Formula; Functional; Potential step due to the interface dipole [eV]
CdZnTe2 (100) [zincblende (110)] with a Cu3TaS4 (110) overlayer; ML-r2SCAN+rVV10; -0.06
Bi2Sn2O7 (110) with a TiN (100) overlayer; ML-r2SCAN+rVV10; -1.34
InSiTe3 (0001) with an Ag (111) overlayer; ML-r2SCAN+rVV10; -0.05
Lu2Ti2O7 (110) with a CoSi2 (110) overlayer; ML-r2SCAN+rVV10; 1.49
PbSe (100) with a Mg (0001) overlayer; ML-r2SCAN+rVV10; 0.04
I4122 CdAs2(100) on R-3m Bi2Te3(0001); ML-r2SCAN+rVV10; 0.12
P43212 ZnP2(001) on R-3c Ga2S3(11-23), fit 2; ML-r2SCAN+rVV10; -0.66
SbI3 (0001) with a V2AlC (0001) overlayer; ML-r2SCAN+rVV10; 0.23
Pm-3m FeNi3(110) on I-42d CuInSe2(110); ML-r2SCAN+rVV10; -0.36
Pca21 Bi2MoO6(100) on I41/amd TiO2(101), fit 3; ML-r2SCAN+rVV10; -0.37
GeO2 (100) (I-42d) with a HfPdSn (110) overlayer; ML-r2SCAN+rVV10; -2.05
F-43m ZnTe(110) on R-3c InF3(0001); ML-r2SCAN+rVV10; -0.85